Estimated by a model fitted to DFT

Within ML-HSE06, Mg substituting for Ti adjacent to La substituting for Ti in rutile (TiO2) is found to have a binding energy ((La(Ti)–Mg(Ti))⁰ formed from La(Ti)⁰ + Mg(Ti)⁰, > 0 is attractive) of 0.64 eV. Sr substituting for Zr adjacent to Li substituting for Zr in m-ZrO2 was studied in ML-estimated HSE06 (remark: shallow levels aren't counted), where its acceptor level (0/-1) below Ec equals 4.2 eV. Within ML-estimated HSE06, vanadium (V, which isn't a vacancy) on Ge's site next to a vacancy of Ge in diamond-cubic Ge (space group Fd-3m) is found to have a binding energy ((vanadium(Ge)–v(Ge))⁻³ formed from vanadium(Ge)⁻¹ + v(Ge)⁻², > 0 is attractive) of 1.39 eV. Within ML-estimated HSE06, Sr substituting for La adjacent to Cd substituting for La in A-La2O3 (remark: shallow levels aren't counted) is found to have a double acceptor level (-1/-2) below Ec of 4.34 eV. Within estimated HSE06, Fe hopping between interstitial positions in diamond-cubic C (charge state +3) is found to have a migration barrier of 1.89 eV. Within estimated r2SCAN, the Ti–vacancy pair moving on the Zn sublattice in wurtzite ZnO (charge state 0) is found to have a migration barrier of 1.46 eV. Within estimated HSE06, I substituting for O adjacent to C substituting for O in rutile SnO2 (remark: shallow levels aren't counted) is found to have a transition level (+5/+3) below Ec of 1.71 eV. Within estimated r2SCAN, Ta hopping between interstitial positions in zinc-blende GaAs (charge state +1) is found to have a migration barrier of 1.61 eV.